Surrogate-model predictions

Q: What does surrogate HSE06 hybrid DFT give for an In atom occupying a Ga lattice site adjacent to O at an interstitial site in cubic gallium arsenide?
A: The binding energy (positive if they attract) (between neutral defects) is -0.05 eV.

Q: What does estimated HSE06 hybrid DFT give for a Mo atom occupying a Hf lattice site adjacent to a Sn atom occupying a Hf lattice site in monoclinic hafnium oxide?
A: The binding energy (positive if they attract) (Mo_Hf(0) + Sn_Hf(-2) → Mo_Hf–Sn_Hf(-2)) is 0.12 eV.

Q: What does ML-HSE06 hybrid DFT give for a vanadium atom occupying a Si lattice site adjacent to an Y atom occupying a C lattice site in 4H-silicon carbide?
A: The binding energy (positive if they attract) (Fermi level at the conduction band's bottom) is 0.21 eV.

Task: estimate the ML-estimated HSE06 hybrid DFT result for Ge at a substitutional site adjacent to Pd at a substitutional site in diamond cubic silicon (space group Fd-3m).
Answer: binding energy (positive if they attract) (between neutral defects) 0.1 eV

Task: estimate the ML-predicted HSE06 hybrid DFT result for a Ta atom occupying a Zr lattice site adjacent to Na at an interstitial site in ordered Hf0.5Zr0.5O2 (space group Pc) (alloy in an ordered configuration).
Answer: binding energy (positive if they attract) (Fermi level at the host's own trapped hole's level) -0.02 eV

Q: What does ML-predicted HSE06 hybrid DFT give for C on Ga's site next to interstitial Cl in wurtzite GaN (space group P63mc)?
A: The binding energy (positive if they attract) (C_Ga(+1) + Cl_i(0) → C_Ga–Cl_i(+1)) is 2.01 eV.

Q: What does ML-HSE06 hybrid DFT give for a Si atom occupying an Al lattice site adjacent to a Zn atom occupying an Al lattice site in wurtzite aluminum nitride?
A: The binding energy (positive if they attract) (Si_Al(+1) + Zn_Al(-1) → Si_Al–Zn_Al(0)) is 0.64 eV.

Task: estimate the ML-HSE06 hybrid DFT result for Ag on Al's site next to N on O's site in alpha-Al2O3 (space group R-3c).
Answer: binding energy (positive if they attract) (Ag_Al(+1) + N_O(+3) → Ag_Al–N_O(+4)) 2.53 eV

Q: What does ML-estimated HSE06 hybrid DFT give for a Cr atom occupying a Ge lattice site adjacent to a Si vacancy defect in zinc-blende Si0.5Ge0.5 (alloy in an ordered configuration)?
A: The binding energy (positive if they attract) (Cr_Ge(0) + v_Si(0) → Cr_Ge–v_Si(0)) is 1.46 eV.

Q: What does ML-predicted HSE06 hybrid DFT give for a vacancy of O next to interstitial Ni in monoclinic ZrO2 (space group P21/c)?
A: The binding energy (positive if they attract) (v_O(+1) + Ni_i(0) → v_O–Ni_i(+1)) is 0.89 eV.

Q: What does ML-HSE06 hybrid DFT give for a vacancy of N next to interstitial vanadium (V, which isn't a vacancy) in β-Si3N4 (space group P63/m)?
A: The binding energy (positive if they attract) (between neutral defects) is 4.29 eV.

Q: What does ML-predicted HSE06 hybrid DFT give for a P atom occupying an O lattice site adjacent to a W atom occupying a Ga lattice site in beta-gallium oxide (space group C2/m)?
A: The binding energy (positive if they attract) (P_O(+1) + W_Ga(+3) → P_O–W_Ga(+4)) is -0.62 eV.